Estimated by a model fitted to DFT

{"formula": "HfO2", "sg": "Pca21", "case": "C on the Hf sublattice adjacent to Fe on the Hf sublattice", "xc": "estimated HSE06", "binding energy (attraction positive) for C_Hf(+1) + Fe_Hf(0) → C_Hf–Fe_Hf(+1) [eV]": 0.63}
{"formula": "3C-SiC", "sg": "F-43m", "case": "substitutional Cl on the C site paired with substitutional Te on the Si site at nearest-neighbour distance", "xc": "ML-predicted HSE06", "binding energy (positive if they attract) (between neutral defects) [eV]": 0.78}
{"formula": "orthorhombic Si2N2O", "case": "nearest-neighbour configuration of P occupying one Si site and substitutional Sc on the Si site", "xc": "ML-predicted HSE06", "binding energy evaluated at the valence band's top [eV]": 0.51}
{"formula": "β-Si3N4", "case": "single Se atom replacing N immediately neighbouring B occupying one Si site", "xc": "estimated HSE06", "stabilization energy of the pair in B_Si(-1) + Se_N(-1) → B_Si–Se_N(-2) [eV]": 0.19}
{"formula": "α-Al2O3", "sg": "R-3c", "case": "B on Al's site next to Ge on Al's site", "xc": "ML-HSE06", "remark": "shallow levels aren't counted", "transition level above valence band (-3/-5) [eV]": 8.03}
{"formula": "monoclinic Ga2O3", "case": "K_Ga-Be_i complex", "xc": "estimated HSE06", "defect-pair binding energy for K_Ga(0) + Be_i(+2) → K_Ga–Be_i(+2) [eV]": 0.79}
{"formula": "α-quartz SiO2", "case": "nearest-neighbour pair of a vacant Si site and the Lu-on-Si substitution", "xc": "ML-predicted HSE06", "remark": "shallow levels aren't counted", "ε(-2/-3) − E_V [eV]": 6.21}
{"formula": "rutile SnO2", "case": "lutetium atom occupying a tin site paired with zirconium replacing a tin atom", "xc": "ML-estimated HSE06", "binding energy (positive if they attract) (Fermi level at the conduction band's bottom) [eV]": 0.17}
{"formula": "ZnSe", "sg": "F-43m", "case": "Sb interstitial in charge state +1, zinc-blende", "xc": "surrogate r2SCAN", "energy barrier for diffusion (excluding formation) [eV]": 0.72}
{"formula": "GaN", "sg": "P63mc", "case": "Cd migration by the vacancy mechanism, wurtzite, on Ga's site, paired with a vacancy of Ga, charge -4", "xc": "ML-r2SCAN", "migration barrier [eV]": 2.22}
{"formula": "monoclinic ZrO2", "case": "Ta in place of one Zr atom beside S replacing an O atom", "xc": "ML-HSE06", "defect-pair binding energy for S_O(-1) + Ta_Zr(0) → S_O–Ta_Zr(-1) [eV]": 0.54}
{"formula": "zinc-blende ZnS", "case": "complex of substitutional C on the Zn sublattice and Se substituting for S", "xc": "ML-predicted HSE06", "binding energy for E_F pinned at the valence band's top [eV]": 0.2}
{"formula": "bulk 2H-MoS2", "case": "In_Mo substitution next to a missing Mo atom", "xc": "ML-estimated HSE06", "pair binding energy (In_Mo(-1) + v_Mo(-1) → In_Mo–v_Mo(-2)) [eV]": 0.71}
{"formula": "diamond", "case": "Mg_C-Sb_C complex", "xc": "estimated HSE06", "complex binding energy for total charge +1 [eV]": 4.33}
{"formula": "wurtzite AlN", "case": "nearest-neighbor pair of a Li_i interstitial and Hf in place of one Al atom", "xc": "ML-predicted HSE06", "binding energy of the neutral pair [eV]": 1.49}
{"formula": "zinc-blende GaAs", "case": "S on the As sublattice paired with the Li_Ga substitutional defect at nearest-neighbour distance", "xc": "estimated HSE06", "remark": "shallow levels aren't counted", "thermodynamic charge transition level (0/-1) from the valence band [eV]": 0.04}